Estimates, from a fitted model

# ML-estimated band-gap energy [electron-volts]; ML-estimated Debye temperature Θ_D [kelvins]; ML-estimated formation energy [eV/atom]
CaHo2CuO5 (Pnma), 2.4 420 -3.11
La₂Fe₂O₅ (P1̄), 1.8 375 -2.76
HLaS₂O₆, 6.6 333 -2.05
Lu₀.₅Y₀.₅PSe₄, 1.8 192 -0.96
SnCdMgSe₄, 1.9 196 -0.78
AgYSnS4, 1.6 238 -1.12
Li₄Ge₂₄, 0.72 323 -0.06
ZnYNaSe₃, 2.5 224 -1.53
Y₀.₂Al₀.₈N, 4.5 695 -1.64
NaIn₃S₀.₁Se₄.₉, 2.2 172 -0.78
Eu₀.₃Bi₀.₇FeO₃, 1.8 368 -1.86
CdTiS₃, 1.1 280 -1.14
SnBi6Se11S, 0.55 167 -0.33
Be₀.₄Mg₀.₆Te, 3.3 231 -0.78
InGeS, 1.3 226 -0.50
KNaCl2, 8.3 268 -2.20
Zn₂.₈₅Ni₀.₁₅CdO₄, 2.8 361 -1.64
RhLaS₃ (Pnma), 0.9 330 -1.49
TiAg₃LiO₄, 2.3 250 -1.53
Ga₀.₇₈Sb₁.₂₂Te₀.₀₀₃, 0.59 241 -0.19
GdRbS₃, 2.3 216 -1.66
Mn0.62Co2.38TeO6, 2.0 459 -1.46
Y₀.₁₁Zn₀.₈₉O, 3.3 415 -2.03
Cs₃Bi₂Cl₈.₇₃F₀.₂₇, 3.2 145 -1.66